Estimates for ideal, clean interfaces

## film of β-Co(110) on CuGaTe$_2$(110)
estimated r2SCAN+rVV10 results
remark: this method failed a lab check: work of separation
ideal work of separation (W$_{sep}$): 2.23 J/m²

## film of LiRhO$_2$(10$\bar{1}$4) on Lu$_2$Si$_2$O$_7$(010)
estimated r2SCAN+rVV10 results
ideal work of separation (W$_{sep}$): 1.39 J/m²

## film of YPd$_3$(110) on Pd$_3$Te$_2$(010)
estimated r2SCAN+rVV10 results
ideal work of separation (W$_{sep}$): 2.7 J/m²

## film of HfC(100) on V(100)
estimated r2SCAN+rVV10 results
ideal work of separation (W$_{sep}$): 3.51 J/m²

## film of HfSi$_2$(010) on BaMoO$_4$(001)
estimated r2SCAN+rVV10 results
remark: this method failed a lab check: work of separation
ideal work of separation (W$_{sep}$): 1.47 J/m²

## film of Mg$_4$Nb$_2$O$_9$(0001) on CaMg$_2$Sb$_2$(0001)
estimated r2SCAN+rVV10 results
ideal work of separation (W$_{sep}$): 0.9 J/m²

## Sr(001)/MgTiO$_3$(10$\bar{1}$4) stack
estimated r2SCAN+rVV10 results
remark: this method failed a lab check: a work of adhesion's change between two substrates
separation work: 0.99 J/m²

## film of PdGe(101) on Li$_2$CN$_2$(100)
estimated r2SCAN+rVV10 results
remark: this method failed a lab check: work of separation
ideal work of separation (W$_{sep}$): 0.67 J/m²